Surrogate-model predictions for known or invented materials

hexagonal SrSn3O4 in P-62c
functional: ML-r2SCAN
polaron-renormalized hole effective mass: 1.6 m_0

tetragonal YGa2S4 in P4/nnc
functional: ML-r²SCAN+rVV10 and r²SCAN
polaron-renormalized hole effective mass: 1.9 m_0

tetragonal TiSnO4 in I41md
functional: ML-r2SCAN
polaron-renormalized hole effective mass: 3.6 m_0

BaIn2Bi2S9 in P-1
functional: ML-r²SCAN+rVV10 and r²SCAN
polaron-renormalized hole effective mass: 1.8 m_0

rhombohedral KSmSe2 in R-3m
functional: ML-r²SCAN+rVV10 and r²SCAN
polaron-renormalized hole effective mass: 1.0 m_0

trigonal Sm2O2S in P-3m1
functional: ML-r2SCAN
polaron-renormalized hole effective mass: 2.1 m_0

orthorhombic ordered ZnTe0.75S0.25 in Pmm2
functional: ML-r²SCAN+rVV10 and r²SCAN
polaron-renormalized hole effective mass: 0.4 m_0

tetragonal ordered AgIn0.5Ga0.5Se2 in I-4
functional: ML-r2SCAN
polaron-renormalized hole effective mass: 0.4 m_0